Estimated by a model fitted to DFT

1. cubic YH2(110) grown on cubic Ta(110): ML-r²SCAN+rVV10 work of separation 2.15 J/m²
2. cubic MgPd(110) grown on hexagonal Mo2GaC(0001): ML-r²SCAN+rVV10 work of separation 3.55 J/m²
3. Pnma Ni2Ge(001) on F-43m InP(110): ML-r²SCAN+rVV10 (remark: this method failed a lab check: work of separation) work of separation 2.31 J/m²
4. rhombohedral ZnTiO3(10-14) grown on SiO2(100) [I-42d]: ML-r²SCAN+rVV10 work of separation 2.78 J/m²